A fitted model's guesses (not calculations):

We ran ML-r²SCAN on the (0001) surface of SrZn(CO3)2 in R-3 (from the bulk band edges) and found that its ionisation energy is 6.69 eV. We ran ML-r²SCAN on the AgHf/a-Al2O3 interface (remark: a learned potential made the glass; this method failed a lab check) and found that its Φm,eff is 3.78 eV. We ran ML-r²SCAN on BaGeF6 in Pmmn, no. 59 and found that its electron band mass is 0.64 m_e. When a (331)-oriented surface of Al3Co3CuGeAu4 in F-43m, no. 216 is calculated with ML-r²SCAN, the surface energy is 1.20 J m-2. We ran ML-r²SCAN on CoTiNbO6 in Cc and found that its electron band mass is 3.2 m_e. When antisite Sb on the In sublattice in Ba3InSb3 (barium indium antimonide) in Cmce, no. 64 (growth conditions giving the lowest defect formation energy) is calculated with ML-r2SCAN+rVV10 with HSE06 band edges (remark: further charges may be stable), the E_form (EF at midgap) is 1.15 eV. We ran ML-HSE06 + spin-orbit coupling on In0.25Al0.375Ga0.375As/In0.5625Al0.4375P on Si0.25Ge0.75(001) (remark: this method failed a lab check) and found that its VBO (In0.25Al0.375Ga0.375As − In0.5625Al0.4375P) is 0.61 eV. We ran ML-r2SCAN+rVV10 with HSE06 band edges on I-42m Cu2CdGeTe4(110) on F-43m InSb(110) and found that its VBO (Cu2CdGeTe4 − InSb) is -0.26 eV. When Mg5Zn4O9 (magnesium zinc oxide) in C2/m, no. 12 is calculated with ML-HSE, the estimated energy gap is 4.41 eV. When crystalline WC on amorphous HfSiO4 with 4.5 O/nm² between them is calculated with ML-r²SCAN (remark: a learned potential made the glass), the unrelaxed work of separation is 1.86 J m-2. When P on In's site in InGa3N4 in P-43m is calculated with ML-HSE (remark: further charges may be stable), the E(1+/0) - E_VBM is 2.07 eV. We ran ML-r2SCAN+rVV10 on an IrO2(100)/ThSiO4(110) junction, coincidence cell 3 (remark: this method failed a lab check) and found that its work of separation per unit area is 1.88 J m-2.